Q: What does ML-r2SCAN meta-GGA give for the Y₂Ba₆Te₃O₁₈(0001) surface (R-3m) (from the bulk band edges)?
A: The ionization energy is 4.74 eV.

Q: What does ML-r2SCAN+rVV10 give for Hf-doped Nb₂O₅ glass (22 cation % Hf) (remark: a learned potential made the glass)?
A: The density (d) is 5.09 g cm⁻³.